Neural-network predictions for known or invented materials (not first-principles results).

ML-DFT-r2SCAN gives the neutral point defect V_Mo in Ho₆Cr₄MoC₇ (#1) (molybdenum chemical potential at its upper limit) a formation energy E_f of 3.2 eV.
ML-r2SCAN+U predicts that the neutral point defect V_Ba in Ba₃CoRuO₆ (#2) (barium chemical potential at its upper limit) has a formation energy E_f of 5.3 eV.
ML-DFT-r2SCAN gives the neutral point defect V_Se in Zn₃BeSe₄ (#121) (selenium chemical potential at its upper limit) a formation energy E_f of 3.8 eV.
ML-DFT-r2SCAN predicts that the neutral point defect V_Ti in TiFe₂Ge₂ (#139) (titanium chemical potential at its upper limit) has a formation energy E_f of 1.9 eV.
ML-DFT-r2SCAN gives the neutral point defect Vac_Si in LaVSi₃ (#194) (silicon chemical potential at its upper limit) a formation energy E_f of 1.8 eV.
ML-DFT-r2SCAN predicts that the neutral point defect V_Ga in HfAl₈GaB₂Pd₂ (#166) (gallium chemical potential at its upper limit) has a formation energy E_f of 1.4 eV.
ML-r2SCAN+rVV10 gives the neutral point defect V_Se in Cs₂PbSe₂ (#14) (selenium chemical potential at its upper limit) a formation energy E_f of 2.6 eV.
ML-DFT-r2SCAN predicts that the neutral point defect V_Pt in IrPt (#51) (platinum chemical potential at its upper limit) has a formation energy E_f of 1.0 eV.
ML-DFT-r2SCAN predicts that the neutral point defect V_O in PrHf₃SiAuO₁₀ (#121) (oxygen chemical potential at its upper limit) has a formation energy E_f of 4.1 eV.
ML-r2SCAN+U gives the neutral point defect V_Sr in Sr₅Fe₅O₁₄ (#5) (strontium chemical potential at its upper limit) a formation energy E_f of 8.4 eV.
ML-DFT-r2SCAN gives the neutral point defect V_O in Ta₆O (#12) (oxygen chemical potential at its upper limit) a formation energy E_f of 5.0 eV.
ML-r2SCAN+rVV10 predicts that the neutral point defect V_Br in ordered TeBrCl (#72) (bromine chemical potential at its upper limit) has a formation energy E_f of 1.3 eV.
ML-DFT-r2SCAN gives the neutral point defect V_In in Pt₆InGa₅ (#191) (indium chemical potential at its upper limit) a formation energy E_f of 2.4 eV.
ML-DFT-r2SCAN predicts that the neutral point defect V_Sr in Sr₄CdCu₄Au₅ (#157) (strontium chemical potential at its upper limit) has a formation energy E_f of 2.5 eV.
ML-DFT-r2SCAN gives a neutral Eu vacancy in EuCl2Zn2 (Fddd) (Eu-rich) a formation energy E_f of 2.9 eV.
ML-DFT-r2SCAN predicts that the neutral point defect V_Ti in TiZn₁₂ (#139) (titanium chemical potential at its upper limit) has a formation energy E_f of 2.1 eV.